Values estimated by a neural network for known or invented materials (not simulated directly):

Task: estimate the ML-r²SCAN result for a (100) slab of ScCu2Si2 (scandium copper silicide) (I4/mmm, #139).
Answer: WF 4.49 eV

Q: What does ML-r²SCAN give for melt-quenched amorphous W0.66Ti0.24Al0.1 (remark: a learned potential made the glass)?
A: The density ρ is 13.88 g cm⁻³.

Q: What does ML-r2SCAN+U give for BeVO3 (beryllium vanadium oxide) (Pnma, #62) (remark: without LO-TO splitting)?
A: The highest optical phonon frequency at Γ is 946 cm^-1.

Task: estimate the ML-r²SCAN result for Pd5ZnAs (palladium zinc arsenide) (P4/mmm, #123).
Answer: unscreened plasma frequency 4.79 eV

Q: What does ML-r2SCAN+rVV10 give for the EuKAsTe3 (101) surface (Pnnm, #58)?
A: The surface formation energy is 0.35 J m-2.

Task: estimate the ML-r²SCAN result for Cu3MoO3 (P-1).
Answer: K0 118 GPa

Q: What does ML-DD-RSH-CAM give for Zn substituting for Ca (Zn_Ca) in SrCa2PbSe4 (strontium calcium lead selenide) (P4/mmm, #123) (remark: further charges may be stable)?
A: The (+/0) level relative to the valence band maximum is 0.01 eV.

Task: estimate the ML-r2SCAN+rVV10 with HSE06 band edges result for monolayer MoSe2 on RuO2(110) (remark: this method failed a lab check).
Answer: n-type barrier height 1.40 eV

Q: What does ML-r²SCAN give for Cd14HfGeTe7O11 (C2, #5) (remark: without LO-TO splitting)?
A: The highest optical phonon frequency at Γ is 676 cm^-1.

Task: estimate the ML-r²SCAN result for La7CsZr6C14 (lanthanum cesium zirconium carbide) (R-3, #148).
Answer: formation energy per atom -0.37 eV per atom

Q: What does ML-r2SCAN+U give for Gd3CrO6 (gadolinium chromium oxide) (P-1, #2)?
A: The formation energy per atom is -3.46 eV per atom.

Task: estimate the ML-r²SCAN result for glassy La0.81Ge0.1Zr0.09Ox (remark: a learned potential made the glass).
Answer: ε(0) 24.6